# Predictions of a model fitted to DFT for possibly hypothetical materials (not calculations)

| crystal | space group | method | resistivity times mean free path along best axis [×10⁻¹⁶ Ω m²] |
|---|---|---|---|
| orthorhombic Mn<sub>2</sub>Sn<sub>3</sub>Si<sub>4</sub> | Pnma | ML-DFT (r2SCAN) | 20.0 |
| orthorhombic Mo<sub>2</sub>Sb<sub>3</sub>P<sub>2</sub> | Pmm2 | ML-r2SCAN+rVV10 | 20.2 |
| hexagonal ZrTa<sub>2</sub> | P6<sub>3</sub>/mmc | ML-DFT (r2SCAN) | 10.8 |
| hexagonal CoAu | P6/mmm | ML-DFT (r2SCAN) | 9.3 |
| hexagonal AlCr<sub>2</sub>B<sub>4</sub>C<sub>2</sub> | P-62m | ML-DFT (r2SCAN) | 22.0 |
| rhombohedral Ca<sub>3</sub>Pt<sub>2</sub> | R-3 | ML-DFT (r2SCAN) | 30.0 |
| orthorhombic LaPdAu<sub>2</sub>Zn<sub>2</sub> | Cmmm | ML-DFT (r2SCAN) | 8.4 |
| TaNbSn2 | P4/nmm | ML-DFT (r2SCAN) | 16.9 |
| tetragonal Si<sub>5</sub>Al<sub>4</sub>Au | P4/mmm | ML-DFT (r2SCAN) | 11.8 |
| trigonal MnCo<sub>3</sub>La<sub>2</sub> | P-3m1 | ML-DFT (r2SCAN) | 19.1 |
| ZrTi3Zn | Cmcm | ML-DFT (r2SCAN) | 16.1 |
| hexagonal MgAu<sub>2</sub>Ga<sub>2</sub> | P6<sub>3</sub>/mmc | ML-DFT (r2SCAN) | 9.5 |
| rhombohedral YMg<sub>2</sub>Pt<sub>9</sub> | R-3m | ML-DFT (r2SCAN) | 11.7 |
| tetragonal La<sub>4</sub>Cu<sub>8</sub>Ag<sub>7</sub>Au | I4mm | ML-DFT (r2SCAN) | 14.7 |
| orthorhombic Mg<sub>3</sub>Ti<sub>2</sub>Ni | Pnma | ML-DFT (r2SCAN) | 21.3 |
| tetragonal La<sub>3</sub>O<sub>2</sub>B<sub>2</sub>N<sub>3</sub> | I4/mmm | ML-DFT (r2SCAN) | 18.5 |
| tetragonal Mg<sub>2</sub>Ni<sub>5</sub>AlB<sub>2</sub> | P4/mbm | ML-DFT (r2SCAN) | 7.8 |
| orthorhombic Ba<sub>2</sub>SiP<sub>3</sub> | Cmce | ML-r2SCAN+rVV10 | 17.9 |
| Sr2PdBe | R3m | ML-r2SCAN+rVV10 | 18.4 |
| monoclinic Ca<sub>5</sub>Mg<sub>6</sub> | C2/m | ML-DFT (r2SCAN) | 15.8 |
| Sc3Mg5 | Cmmm | ML-DFT (r2SCAN) | 15.9 |
| rhombohedral BaPt<sub>2</sub>AgGa<sub>4</sub> | R-3m | ML-DFT (r2SCAN) | 10.8 |
| tetragonal Ta<sub>5</sub>Tl<sub>2</sub>Te<sub>2</sub> | I4/mmm | ML-DFT (r2SCAN) | 15.7 |
| monoclinic ScCoZn<sub>11</sub> | C2/m | ML-DFT (r2SCAN) | 16.7 |